Values estimated by a neural network (not first-principles results)

We ran ML-DFT (r2SCAN) on Nb$_{2}$Si$_{2}$O$_{8}$(SeO$_{4}$) (No. 141) and found that its bulk modulus is 142 GPa.
We ran ML-DFT (r2SCAN) on Sc$_{3}$RhGa$_{5}$ (No. 189) and found that its E$_{form}$ is -0.81 eV atom⁻¹.
When amorphous W37B63 is calculated with ML-DFT (r2SCAN) (remark: a learned potential made the glass), the ΔE$_{form}$ is -0.02 eV atom⁻¹.
When MgInSi (No. 164) is calculated with ML-DFT (r2SCAN), the plasma energy is 5.58 eV.
We ran ML-r²SCAN+rVV10 on glassy AlMgHfO$_{x}$ (Al:Mg:Hf = 46:37:17) (remark: a learned potential made the glass) and found that its Young's modulus is 140 GPa.
When a (1 0 0)-oriented surface of ordered Mg$_{0.5}$Hg$_{0.5}$Sb$_{2}$ (No. 22) is calculated with ML-r²SCAN+rVV10, the surface energy per unit area is 0.46 J m⁻².
When glassy Si-Zr-O-N (cation ratio Si:Zr = 75:25, N/(N+O) = 0.16) is calculated with ML-r²SCAN+rVV10 (remark: a learned potential made the glass), the density (d) is 3.10 g/cm3.
We ran ML-DFT (r2SCAN) on Ga$_{11}$AlO$_{18}$ (No. 143) and found that its E$_{form}$ is -2.17 eV atom⁻¹.
When BeAl$_{2}$Se$_{4}$ (No. 111) is calculated with ML-r²SCAN+rVV10, the E$_{form}$ is -0.98 eV atom⁻¹.
We ran ML-DFT (r2SCAN) on FeH$_{2}$ (No. 225) and found that its resistivity ρ at 300 K is 17.6 μΩ cm.
We ran ML-DFT (r2SCAN) on Sc$_{2}$Ga$_{8}$Cu$_{5}$Si$_{2}$ (No. 1) and found that its plasma energy is 4.09 eV.
We ran ML-G0W0 with spin-orbit coupling on Be$_{2}$HfF$_{8}$ (No. 126) and found that its predicted electronic band gap is 11.26 eV.
When Mg5Ga2 on 3C-SiC(110) is calculated with ML-r²SCAN with HSE06 band edges (remark: this method failed a lab check), the n-SBH is 0.61 eV.
When a Br-for-Se substitution in CsAs$_{2}$Se$_{3}$ (No. 62) is calculated with ML-r²SCAN+rVV10 with HSE06 band edges (remark: further charges may be stable), the ε(0/+) − E$_{v}$ is 1.25 eV.
When a (0 1 0)-oriented surface of ScAl$_{3}$O$_{6}$ (No. 8) is calculated with ML-DFT (r2SCAN), the surface energy per unit area is 1.91 J m⁻².
We ran ML-r²SCAN+rVV10 with HSE06 band edges on Zr$_{5}$Te$_{6}$(10$\bar{1}$1)/ScAlN$_{2}$(110) [wurtzite (10-10)], coincidence cell 2 (remark: this method failed a lab check) and found that its n-SBH is 1.68 eV.
When Hf$_{2}$SnC (No. 194) is calculated with ML-DFT (r2SCAN) (remark: without LO-TO splitting), the highest phonon wavenumber at q = 0 (without LO–TO splitting) is 581 1/cm.
We ran ML-DFT (r2SCAN) on a (1 1 0)-oriented surface of SmGa$_{4}$Sb$_{5}$ (No. 82) and found that its surface energy per unit area is 0.50 J m⁻².
When a (0001)-oriented surface of BaSr$_{2}$V$_{2}$Se$_{8}$ (No. 166) (from the bulk band edges) is calculated with ML-hybrid DFT (HSE06), the valence band maximum below the vacuum level is 4.40 eV.
We ran an ML model of a dielectric-dependent hybrid + SOC on Ba$_{0.5}$Sr$_{0.5}$Zr$_{0.25}$Ti$_{0.75}$O$_{3}$/SrZr$_{x}$Ti$_{1-x}$O$_{3}$ (x = 0.75), pseudomorphic on AgTaSe$_{3}$(001) (remark: this method failed a lab check) and found that its barrier height for electrons going from Ba$_{0.5}$Sr$_{0.5}$Zr$_{0.25}$Ti$_{0.75}$O$_{3}$ to SrZr$_{0.75}$Ti$_{0.25}$O$_{3}$ is 0.87 eV.
We ran an ML model of the study of adsorption in HSE06 (starting from r²SCAN's structures) on a (1 0 0)-oriented surface of Ni$_{2}$Y$_{2}$O$_{5}$ (No. 99) and found that its ΔE$_{ads}$(OH) at the HSE06 level is 0.26 eV.
We ran ML-r²SCAN+rVV10 on amorphous Sn71Zn24Co5 oxide (remark: a learned potential made the glass) and found that its density (d) is 6.40 g/cm3.
When CaMoO$_{2}$ (No. 166) is calculated with ML-r²SCAN+U, the m$_{h}$ is 2.11 m0.
When a TaC contact on 6H-SiC(000$\bar{1}$) is calculated with ML-r²SCAN with HSE06 band edges (remark: this method failed a lab check), the n-SBH is 0.08 eV.
When SrMg$_{5}$Se$_{6}$ (No. 12) is calculated with ML-DFT (r2SCAN), the ε$_{s}$ is 21.5.
We ran ML-DFT (r2SCAN) on a neutral Cu-site vacancy in Zr$_{8}$Cu$_{8}$Ni$_{3}$S$_{25}$ (No. 217) (μ_Cu at the Cu-rich limit) and found that its formation energy is 1.04 eV.
When Y$_{2}$NaAuO$_{4}$ (No. 187) (temperature: 300 K) is calculated with ML-DFT (r2SCAN), the lattice thermal conductivity without isotope scattering is 9.0 W/(m·K).
We ran ML-r²SCAN with HSE06's shift on glassy Hf–Te–Se (20 at.% Hf, 67 at.% Te and 13 at.% Se) (remark: a learned potential made the glass; this method failed a lab check) and found that its predicted Tauc optical gap is 0.94 eV.
When In0.125Al0.375Ga0.5N/Al0.5Ga0.5N on GaN(10−10) is calculated with ML-HSE06 + SOC (remark: this method failed a lab check), the barrier height for holes going from In$_{0.125}$Al$_{0.375}$Ga$_{0.5}$N to Al$_{0.5}$Ga$_{0.5}$N is 0.16 eV.
We ran ML-RPBE on a (1 0 0)-oriented surface of Zn$_{2}$TiO$_{4}$ (No. 62) and found that its DFT-RPBE adsorption energy E$_{ads}$ of H is 0.71 eV.
When β-Al0.75Ga1.25O3/β-Al1.5In0.5O3 on β-Ga2O3(−201) is calculated with an ML model of a dielectric-dependent hybrid + SOC (remark: this method failed a lab check), the barrier height for holes going from β-Al$_{0.75}$Ga$_{1.25}$O$_{3}$ to β-Al$_{1.5}$In$_{0.5}$O$_{3}$ is -0.06 eV.
We ran ML-r²SCAN+rVV10 on glassy PWO$_{x}$ (P:W = 80:20) (remark: a learned potential made the glass) and found that its density (d) is 3.42 g/cm3.